These calculated values have been blurred a little, so none is exact.

According to approximate hybrid DFT (HSE06), the migration barrier in all three dimensions for Cr migration by the interstitial mechanism in AlAs (F-43m, zinc-blende, charge +1, unpaired electrons: 5) equals about 0.8 eV.
The entry for the S_{Si}–Au_{Si} center in elemental silicon records the approximate hybrid DFT (HSE06) pair binding energy (energy released on pairing) for Au_{Si}^× + S_{Si}^• -> (Au_{Si}–S_{Si})^• as about 1.97 eV.
If approximate DFT (r2SCAN) is used for Sn in place of Ge or Si at the interface of Si on Si0.75Ge0.25(001) (0.41×10¹⁴ per cm²) (remark: the alloy is an ordered stand-in), the resulting shift in band alignment of silicon with respect to Si0.75Ge0.25 is 0.03 eV.
Estimated pair binding energy (energy released on pairing) for neutral pair from neutral constituents for the S_{C}–N_{C} center in diamond (carbon) (approximate hybrid DFT (HSE06)): about 3.1 eV.
Applied to Ta2O5(100) with a Co(0001) overlayer, approximate r2SCAN+rVV10 with HSE06 band edges gives the n-SBH as 0.97 eV.
